Approximate values from a learned model for materials that may not exist:

ML-HSE06 hybrid DFT run on NaAgCaF4 (Imma) finished: estimated min. direct gap (incl. SOC) = 4.37 eV
ML-GW (G0W0 from HSE06) run on tetragonal LiIn3As2S2 (#115) finished: estimated min. direct gap (incl. SOC) = 1.31 eV
ML-r2SCAN meta-GGA run on triclinic HfZr2Tl6As6O18 (#2) finished: estimated min. direct gap (incl. SOC) = 2.87 eV
ML-r2SCAN meta-GGA run on Ag2HfSb2O6 (C2/m) finished: estimated min. direct gap (incl. SOC) = 1.93 eV
ML-r2SCAN meta-GGA run on monoclinic CsNdP4O12 (#14) (remark: 4f levels left out) finished: estimated min. direct gap (incl. SOC) = 6.28 eV
ML-r2SCAN meta-GGA run on orthorhombic ordered Hg0.5Cd0.5S (#31) finished: estimated min. direct gap (incl. SOC) = 0.59 eV
ML-r²SCAN+rVV10 run on monoclinic K2GeOS2 (#12) finished: estimated min. direct gap (incl. SOC) = 3.39 eV
ML-r²SCAN+rVV10 run on orthorhombic YGe2AtSe4 (#38) finished: estimated min. direct gap (incl. SOC) = 0.73 eV